Predictions of a model fitted to DFT for possibly hypothetical materials (not calculations)

Crystal  Space group  System  Theory  Remark  Result
AsPPdF12  P-1  -  ML-r2SCAN+rVV10  -  formation enthalpy -2.25 eV per atom
La4HgAs4Se  R3m  V_La, growth conditions most conducive to defect formation  ML-r2SCAN+rVV10 with HSE06 band edges  further charges may be stable  energy of defect formation with the Fermi level at the gap centre 3.10 eV
1L-antimonene/Ga(010) interface  -  -  ML-r2SCAN+rVV10  -  rigid work of separation 0.97 J m⁻²
Co2ClF(H2O) in bilayer form  -  -  ML-r2SCAN+rVV10  this method failed a lab check  work of adhesion (Wad) 0.511 J m⁻²